Estimated by a model fitted to DFT

With surrogate r²SCAN+rVV10, we obtain for the AuZn(111)/ZrH2(101) interface an ideal work of separation of 2.05 J/m2.
Calculations on P63/mcm Hf5Ge3(0001) on Fddd RuGa2(001) with surrogate r²SCAN+rVV10 (remark: this method failed a lab check: work of separation) yield an ideal work of separation of 2.99 J/m2.
Calculations on the CaI2(0001)/SrTiO3(100) interface with surrogate r²SCAN+rVV10 yield an ideal work of separation of 0.29 J/m2.
With surrogate r²SCAN+rVV10, we obtain for the CoPt(001)/Zr2Ni(110) interface an ideal work of separation of 5.1 J/m2.
Calculations on Hf-terminated SrHfO3(010) with a K(110) overlayer with surrogate r²SCAN+rVV10 (remark: this method failed a lab check: a work of adhesion's change between two substrates) yield an ideal work of separation of 0.7 J/m2.
Calculations on the RbIO3(11-20)/KErTe2(10-14) interface with surrogate r²SCAN+rVV10 yield an ideal work of separation of 0.56 J/m2.
Calculations on the BAsO4(100)/SrSe(100) interface with surrogate r²SCAN+rVV10 yield an ideal work of separation of 0.45 J/m2.
Calculations on I4/mcm Ta2Si(211) on Pm-3m PrB6(111) with surrogate r²SCAN+rVV10 yield an ideal work of separation of 2.94 J/m2.
Calculations on Pm-3m LiTl(110) on P6/mmm NdGa2(10-11) with surrogate r²SCAN+rVV10 yield an ideal work of separation of 1.48 J/m2.
Calculations on Pnma Ni2Si(100) on R-3c IrF3(10-14) with surrogate r²SCAN+rVV10 (remark: this method failed a lab check: work of separation) yield an ideal work of separation of 2.85 J/m2.
Calculations on the Bi2Al4O9(010)/AlGaAs2(112) [zincblende (110)] interface with surrogate r²SCAN+rVV10 yield an ideal work of separation of 0.79 J/m2.
With surrogate r²SCAN+rVV10, we obtain for Ti-terminated Ti2AlN(0001) with a Li(110) overlayer (remark: this method has passed no lab check, and failed one on pairs that react) an ideal work of separation of 2.3 J/m2.
Calculations on the hexagonal Co(0001)/CuSe2(101) interface with surrogate r²SCAN+rVV10 yield an ideal work of separation of 2.35 J/m2.
With surrogate r²SCAN+rVV10, we obtain for the Y2C3(110)/BaZnF4(010) interface (remark: this method failed a lab check: work of separation) an ideal work of separation of 1.34 J/m2.
With surrogate r²SCAN+rVV10, we obtain for the Ti3Al(10-10)/MnAs(10-10) interface an ideal work of separation of 2.99 J/m2.
Calculations on NaCl(001) with an Ir(111) overlayer with surrogate r²SCAN+rVV10 (remark: this method failed a lab check: a work of adhesion's change between two substrates) yield an ideal work of separation of 0.49 J/m2.
Calculations on the NbC(100)/WSe2(0001) interface with surrogate r²SCAN+rVV10 (remark: this method failed a lab check: work of separation) yield an ideal work of separation of 0.61 J/m2.
Calculations on the PdTe(10-10)/TaN(10-10) (P-62m) interface with surrogate r²SCAN+rVV10 yield an ideal work of separation of 2.01 J/m2.
With surrogate r²SCAN+rVV10, we obtain for I4/mmm Y2BiO2(001) on Cmc21 MoP2(111) an ideal work of separation of 2.52 J/m2.
Calculations on the FePt(001)/NiGe(001) interface with surrogate r²SCAN+rVV10 yield an ideal work of separation of 3.28 J/m2.
Calculations on the Li(110)/GdTaO4(010) interface with surrogate r²SCAN+rVV10 (remark: this method failed a lab check: work of separation) yield an ideal work of separation of 1.45 J/m2.
With surrogate r²SCAN+rVV10, we obtain for the GdTaO4(001)/ThO2(110) interface an ideal work of separation of 1.26 J/m2.
Calculations on the Ti3AlC2(0001)/Pd3B(001) interface with surrogate r²SCAN+rVV10 yield an ideal work of separation of 4.32 J/m2.
Calculations on Pa-3 CoS2(100) on P6/mmm YSi2(10-10) with surrogate r²SCAN+rVV10 yield an ideal work of separation of 2.28 J/m2.
Calculations on the YbHg(110)/YGa2(0001) interface with surrogate r²SCAN+rVV10 yield an ideal work of separation of 2.15 J/m2.
With surrogate r²SCAN+rVV10, we obtain for the TiC(100)/cubic C(111) interface (remark: this method failed a lab check: work of separation) an ideal work of separation of 4.03 J/m2.
With surrogate r²SCAN+rVV10, we obtain for the Pt(111)/CaMg2N2(0001) interface (remark: this method failed a lab check: work of separation) an ideal work of separation of 2 J/m2.
Calculations on the AcH2(110)/NiSb(10-11) interface with surrogate r²SCAN+rVV10 yield an ideal work of separation of 1.84 J/m2.
With surrogate r²SCAN+rVV10, we obtain for Pm-3m TiTc(100) on C2/m CuNbO3(110) (remark: this method failed a lab check: work of separation) an ideal work of separation of 2.44 J/m2.
Calculations on the Ho(10-10)/Ba2MgWO6(100) interface with surrogate r²SCAN+rVV10 (remark: this method failed a lab check: work of separation) yield an ideal work of separation of 2.99 J/m2.
Calculations on the NiAl(110)/Ba2Nb5O9(001) interface with surrogate r²SCAN+rVV10 yield an ideal work of separation of 1.42 J/m2.
With surrogate r²SCAN+rVV10, we obtain for the Ca(100)/CaIn2P2(10-12) interface (remark: this method failed a lab check: work of separation) an ideal work of separation of 2.15 J/m2.